tetragonal Zr$_{5}$SnRh$_{4}$ in No. 123
functional: ML-r2SCAN
absorption cross section per unit volume of a small sphere in water from 700 to 1350 nm: 5.49 μm²/μm³

gillespite-type BaCrSi$_{4}$O$_{10}$
functional: ML-r2SCAN+U
ΔE to next VB (same spin): 0.000 eV